Estimates, from a fitted model

# ML-estimated average atomic volume [Å³ per atom]; ML-estimated Debye temperature [K]; ML-estimated bulk modulus [GPa]; ML-estimated thermal conductivity [W/mK]
VCr2Si is 12.1 629 190 21.1
K3H15La9S is 19.2 282 43 16.1
KBC4S8 (Cmcm) is 21 211 12 1.50
VCaAuO5 is 13.7 327 73 2.83
ordered Na0.5Li0.5B6F6 is 11.7 372 27 2.15
DyP0.03As0.97 is 24 300 90 5.4
CeV2H2O6 is 10.4 454 110 2.25
Sr3LaRu2O9 is 13.9 381 130 1.72
Nb0.6Pt0.4RhSi is 14.1 348 230 4.94
Sn2SrW2O12 (P21/c) is 13.4 374 110 2.39
BBiC5F4H5N is 12.0 223 14 1.38
MnPb2GeC6Se5N6 is 22 172 19 1.32
Rb2MgO2 is 19.3 275 45 1.68
Cu2Os2Cl2O5 is 14.8 236 59 3.65
MoHBr2O3Cl6 (P-1) is 23 154 10 1.01
RbV2H4PtO9 is 12.3 288 35 1.70
Cs3Fe4P2O8F9 is 15.9 295 41 2.08
YZn2O2(AsO4) is 12.3 446 120 3.16
CsTmZn0.95Ni0.05Te3 is 35 147 21 0.75
Na6NiS4 is 22 314 32 1.90
Ce3TeF3 is 22 245 61 1.74
Na2AlYO4 is 13.2 535 90 3.68
MgNiC2O6 is 9.2 659 120 6.2
GaAg6O4Cl is 16.0 186 78 0.82
Pr4GaNi2Ge4 is 21 304 90 5.3
AsH4WC6O5 is 12.4 251 16 2.37
Rb2NaBiW3O12 is 15.7 260 53 0.97
Cs7Fe4S8 is 32 164 21 1.21
W0.97Mo0.03O2 (P43212) is 11.0 458 250 13.4
KHClF7 is 14.0 202 12 0.84
Te9AsP3Pt3 is 27 181 43 1.54
Rb2Na4PtS2O11 is 14.2 321 45 1.37